Formula  Functional  Remark  Result
amorphous Sb58Ti22Ta20 oxynitride with 9% N  ML-HSE06 hybrid DFT  a learned potential made the glass  estimated gap with tail states 3.32 eV
a-Te0.54Ge0.23Se0.1Ga0.07As0.06  ML-r2SCAN+D3  a learned potential made the glass  estimated gap without tail states 1.02 eV
a-Te0.55Si0.21Se0.17Ge0.07  ML-HSE06 hybrid DFT  a learned potential made the glass  estimated gap without tail states 1.70 eV
a-Se0.62Si0.32Ge0.06  ML-r2SCAN+D3  a learned potential made the glass  estimated gap without tail states 2.22 eV
a-S0.49Si0.24Sb0.14As0.13  ML-r2SCAN+D3  a learned potential made the glass  estimated gap without tail states 1.99 eV
amorphous tantalum strontium oxynitride (Ta0.72Sr0.28O1.151N0.62)  ML-r2SCAN meta-GGA  a learned potential made the glass  estimated gap with tail states 2.73 eV
amorphous As12Si15Se53Te20  ML-r2SCAN+D3  a learned potential made the glass  estimated gap without tail states 1.57 eV
a-Ta0.34La0.34Si0.23Ti0.09O2  ML-r2SCAN meta-GGA  a learned potential made the glass  estimated gap with tail states 3.70 eV
a-Si0.88Mg0.12O1.88  ML-HSE06 hybrid DFT  a learned potential made the glass  estimated gap with tail states 5.84 eV
a-Si0.75Y0.15Sc0.05Ti0.05O1.9  ML-HSE06 hybrid DFT  a learned potential made the glass  estimated gap with tail states 5.11 eV
a-Al0.38Mg0.33Si0.29O1.48  ML-r2SCAN meta-GGA  a learned potential made the glass  estimated gap with tail states 4.12 eV
a-Si0.77La0.16Mg0.07O1.85  ML-HSE06 hybrid DFT  a learned potential made the glass  estimated gap with tail states 5.75 eV
amorphous silicon strontium tantalum oxynitride (Si0.48Sr0.35Ta0.17O1.136N0.399)  ML-r2SCAN meta-GGA  a learned potential made the glass  estimated gap with tail states 3.03 eV
amorphous Si56Ti44 oxynitride with 21% N  ML-HSE06 hybrid DFT  a learned potential made the glass  estimated gap with tail states 3.16 eV
amorphous As89Ti11 oxide  ML-HSE06 hybrid DFT  a learned potential made the glass  estimated gap with tail states 4.35 eV
a-Si0.88Sr0.12O1.88  ML-r2SCAN meta-GGA  a learned potential made the glass  estimated gap with tail states 4.45 eV
a-Se0.47Sb0.23Ga0.19Si0.11  ML-r2SCAN+D3  a learned potential made the glass  estimated gap without tail states 1.50 eV
a-Mg0.44Sc0.37Si0.12Ti0.07O1.38  ML-HSE06 hybrid DFT  a learned potential made the glass  estimated gap with tail states 4.78 eV
amorphous Al55Si45 oxynitride with 7% N  ML-HSE06 hybrid DFT  a learned potential made the glass  estimated gap with tail states 4.91 eV
amorphous silicon scandium aluminum yttrium oxynitride (Si0.46Sc0.27Al0.15Y0.12O1.133N0.398)  ML-r2SCAN meta-GGA  a learned potential made the glass  estimated gap with tail states 3.36 eV
amorphous aluminum germanium lanthanum oxynitride (Al0.49Ge0.45La0.06O1.109N0.41)  ML-r2SCAN meta-GGA  a learned potential made the glass  estimated gap with tail states 2.93 eV
non-crystalline La2O3-doped SiO2 (2 mol% La2O3)  ML-r2SCAN meta-GGA  a learned potential made the glass  estimated gap with tail states 5.04 eV
a-Si0.97Al0.03O1.99  ML-HSE06 hybrid DFT  a learned potential made the glass  estimated gap with tail states 6.26 eV
a-Si0.75Y0.25O1.88  ML-HSE06 hybrid DFT  a learned potential made the glass  estimated gap with tail states 5.89 eV